Formula & Space group & Case & Method & Remark & Result \\
\hline
Sr0.5Ba0.5TiO3/SrHfO3 heterostructure, strained to BaHf0.25Ti0.75O3 (001) & - & - & an ML model of a dielectric-dependent hybrid + spin-orbit coupling & this method failed a lab check & electron barrier from Ba0.5Sr0.5TiO3 into SrHfO3 2.34 eV \\
Rh2MgSe4 & Fd-3m, No. 227 & Mg_Rh + Rh_Mg antisite pair, charge: 0 & ML-DFT-r2SCAN & - & formation energy of a pair of neighbouring anti-site defects 1.25 eV \\
LaCu2–Si (111) interface, with interfacial Pt & - & - & ML-DFT-r2SCAN & - & interfacial energy -0.96 J/m2 \\
Ru4Nb3Ta & P42/mcm, No. 132 & - & ML-DFT-r2SCAN & - & room-temperature resistivity 47 μΩ cm \\
HgCu2SiTe3Se & Cm, No. 8 & substitutional Cd impurity at the Cu site & ML-DFT-HSE06 & further charges may be stable & trap level E_t − E_v (+/0) 0.71 eV \\
Li15Ir4 & P-62m & (20-21) surface & ML-DFT-r2SCAN & - & NH3 adsorption energy using the regularized-restored SCAN (r²SCAN) functional -0.84 eV \\
Pd2Co5Zn2N2 & Imma, No. 74 & - & ML-DFT-r2SCAN & - & room-temperature resistivity 45.8 μΩ cm \\
W0.45Si0.34Zn0.12Ga0.09O2.285 glass & - & - & ML-r2SCAN+rVV10 & a learned potential made the glass & dens. 4.41 g/cm^3 \\
GaAs/Zn0.75Mg0.25S0.375Se0.625 heterostructure, strained to GaAs (001) & - & - & ML-HSE06 + spin-orbit coupling & this method failed a lab check & hole barrier from GaAs into Zn0.75Mg0.25S0.375Se0.625 1.30 eV \\
Sm3Si3NiMo6Rh4 & P4/nmm & (001) surface & ML-DFT-r2SCAN & - & vacuum work function 2.62 eV \\
Hg2Er3Li & Cmmm, No. 65 & Hg_Li + Li_Hg antisite pair, charge: 0 & ML-DFT-r2SCAN & - & formation energy of a pair of neighbouring anti-site defects -0.04 eV \\
Zn4MnS3O2 & Cm, No. 8 & - & ML-r2SCAN+rVV10 and HSE06 & - & ion-clamped dielectric constant 4.83 \\